Predictions of a model fitted to DFT (not calculations):

crystal	space group	system	functional	remark	result
C$_{3}$Ca$_{4}$	P2/m	(201) slab	ML-DFT (PBEsol)	-	surface energy 0.63 J/m2
Ca$_{2}$O$_{4}$Pt	Pbca	calcium–platinum anti-site defect pair, charge: 0	ML-r2SCAN meta-GGA	-	energy to exchange two nearby atoms 2.66 eV
AuBiS$_{2}$	P2$_{1}$/m	gold vacancy	ML-HSE06 hybrid DFT	further charges may be stable	transition level above valence band (0/-1) 0.04 eV
S$_{3}$SbSc	Pmm2	-	ML-HSE06 hybrid DFT	-	estimated band gap 1.59 eV
holmium arsenide (100) contact to zinc fluoride (101)	-	-	ML-r²SCAN+rVV10 with HSE06 band edges	this method failed a lab check; 4f levels left out	electron barrier 0.96 eV
AgInSe$_{3}$Zn	Cm	substitutional tin impurity at the silver site	ML-r²SCAN+rVV10 with HSE06 band edges	further charges may be stable	transition level above valence band (+1/0) 0.91 eV
Li$_{3}$Ni$_{3}$O$_{12}$P$_{2}$Sn	P-1	-	ML-r²SCAN+U and HSE06	-	electronic permittivity 3.57
melt-quenched amorphous Pa$_{16}$Si$_{10}$Te$_{74}$	-	-	ML-r²SCAN+D3	a learned potential made the glass	estimated gap without tail states 1.09 eV
Pt$_{3}$Rh$_{3}$Si$_{2}$	R3m	-	ML-r2SCAN meta-GGA	-	plasma frequency 4.87 eV
CaGa7	Fm-3m	-	ML-r2SCAN meta-GGA	-	formation energy -0.06 eV/atom
Cu$_{2}$MnS$_{2}$Se$_{2}$Ti	I4mm	-	ML-r2SCAN meta-GGA	-	bulk modulus 66 GPa
Ca2TlPb5	Pbam	-	ML-r²SCAN+rVV10	-	estimated band gap 0.00 eV
titanium nitride (100) contact to Cu$_{2}$MgSiSe$_{4}$(110)	-	-	ML-r²SCAN+rVV10 with HSE06 band edges	this method failed a lab check	electron barrier 0.46 eV
Ag3HgZn2GaSnTe8	P222	-	ML-r2SCAN meta-GGA	-	mean lattice thermal conductivity with one isotope of each element at 300 K by the Boltzmann equation in r2SCAN 0.94 W/(m K)
melt-quenched amorphous As$_{34}$In$_{18}$Se$_{39}$Te$_{9}$	-	-	ML-r2SCAN meta-GGA	a learned potential made the glass	static dielectric constant 18.0
Cl$_{12}$K$_{4}$PdSb	P4/mmm	-	ML-HSE06 hybrid DFT	-	estimated band gap 0.33 eV
Li$_{8}$O$_{6}$Pd	R-3	-	ML-r²SCAN and HSE06	-	static dielectric constant 10.1
Be2Sn2As3P	C2	Sn vacancy	ML-r²SCAN with HSE06 band edges	further charges may be stable	transition level above valence band (+1/0) 0.12 eV
melt-quenched amorphous Ge$_{49}$Ag$_{14}$S$_{27}$Te$_{10}$	-	-	ML-r²SCAN+rVV10	a learned potential made the glass	density 5.12 g/cm³
Lu$_{3}$Rh	Pnma	-	ML-r2SCAN meta-GGA	-	bulk modulus 67 GPa
GeMn$_{2}$Se$_{4}$	Cc	evaluated at temperature T = 300 K	ML-r2SCAN meta-GGA	-	isotopically pure lattice thermal conductivity 1.57 W/(m K)
F$_{6}$Li$_{3}$Sc	P-3c1	-	ML-PBE0	-	formation energy -3.52 eV/atom
Cu (copper)	Im-3m	single palladium impurity atom	ML-r2SCAN meta-GGA	-	heat of solution from its element -0.33 eV
CrN$_{3}$Pr	C2/c	nitrogen-on-chromium antisite	ML-HSE06 hybrid DFT	further charges may be stable; 4f levels left out	transition level above valence band (0/-1) 1.64 eV
CrMnNiTe$_{6}$	P6/mmm	(20-21) slab	ML-r²SCAN+rVV10	-	work function 5.03 eV
Np2H2SeTe	P-3m1	-	ML-r2SCAN meta-GGA	-	hole mass 4.2 m_e
NiPdSn$_{4}$Ti$_{12}$	P-62m	-	ML-r2SCAN meta-GGA	-	plasma frequency 2.08 eV
AgCdInSe3	Cm	Cd on Ag's site	ML-HSE06 hybrid DFT	further charges may be stable	transition level above valence band (+1/0) 0.70 eV
Ho$_{2}$OSn	Pnma	-	ML-r2SCAN meta-GGA	-	plasma frequency 1.98 eV
Al$_{2}$C$_{2}$Sr	Fddd	-	ML-r²SCANh	-	estimated band gap 1.67 eV
As$_{3}$LaZr$_{2}$	C2/m	-	ML-r2SCAN meta-GGA	-	estimated band gap 0.00 eV
CTiN6	Pnma	(013) surface	ML-r²SCAN+rVV10	-	surface energy 0.34 J/m2